BaGdZnSb4Pd in P4/mmm | ML-r²SCAN | shear modulus G: 27.4 GPa
barium zirconium titanium oxide Ba2ZrTiO6 in Fm-3m, Sc replacing Ba (Sc_{Ba}) | ML-r2SCAN with HSE06 band edges (remark: further charges may be stable) | E(+1/0) - E_VBM: 3.61 eV
NdBi2Se2BrO2 (103) in P4/mmm | ML-r²SCAN (remark: 4f levels left out) | ionization energy: 5.13 eV
copper gallium telluride Cu2GaTe3 in Imm2, (010) slab | ML-r²SCAN | surface energy σ: 0.33 J/m²
ScZrGa2 intermetallic in Amm2 | ML-r²SCAN | ωp: 3.57 eV
Mg/InGaAs2(001) stack | ML-r²SCAN | interface energy: -0.39 J/m²
Ba2Ag2S3 in C2/m | ML-r²SCAN | enthalpy of formation: -1.39 eV per atom
actinium scandium gallium oxide AcSc3Ga2O9 in Pnma, Zr replacing Sc (Zr_{Sc}) | ML-r2SCAN with HSE06 band edges (remark: further charges may be stable) | E(+1/0) - E_VBM: 5.13 eV
a-Dy2Si2O7/GaN | ML-r2SCAN with hybrid band edges (remark: a learned potential made the glass; this method failed a lab check; 4f levels left out) | electron barrier height: 2.78 eV
TmErOs intermetallic in Pnma, (210) slab | ML-r²SCAN | electron work function: 3.39 eV
LiGdGe2N4 in P-1 | ML-HSE06 | estimated Eg: 3.87 eV
Au2NaBiF6 in P21/m | ML-r2SCAN+rVV10 | enthalpy of formation: -1.90 eV per atom
lithium lead oxide Li8PbO6 in R-3, N replacing O (N_{O}) | ML-HSE06 (remark: further charges may be stable) | E(+1/0) - E_VBM: 1.33 eV
Cs2Al3Cu3Ru3 intermetallic in P63/mmc | ML-r²SCAN | estimated Eg: 0.00 eV
monolayer GaTe on Rh(100) | ML-r2SCAN+rVV10 | unrelaxed separation energy per unit area: 1.64 J/m²
ZnGa2Te4 in I-4, Mn on Ga's site | ML-r2SCAN+rVV10 with HSE06 band edges (remark: further charges may be stable) | acceptor ionization energy (0/-1): 0.30 eV
Pb(100)/single-layer MoSSe (Se side down) junction | ML-r2SCAN+rVV10 with HSE06 band edges (remark: this method failed a lab check) | n-type barrier height: 0.64 eV
ScIr2 in Pmmn, (031) surface | ML-r²SCAN | electron work function: 4.32 eV
interface of Si0.25Ge0.75 with GaAs, coherently strained to (001)-oriented GaAs | ML-HSE06 + spin-orbit coupling (remark: this method failed a lab check) | conduction band offset of GaAs with respect to Si0.25Ge0.75: 0.01 eV
interface of KTaO3 with NaSbO3, coherently strained to (001)-oriented SrTiO3 | an ML model of a dielectric-dependent hybrid + spin-orbit coupling (remark: this method failed a lab check) | valence band offset of KTaO3 with respect to NaSbO3: 0.53 eV
Cd4MgSbO8 in P2/m | ML-r²SCAN | estimated Eg: 0.00 eV
Rb18NbAs5S24 in P-4, (201) surface | ML-r²SCAN | surface energy σ: 0.24 J/m²
Y6Bi5Te7 in Pccm | ML-r2SCAN+rVV10 | enthalpy of formation: -1.24 eV per atom
AlIn3Ga20As12W4 in P4/mmm | ML-r2SCAN+rVV10 | estimated Eg: 0.00 eV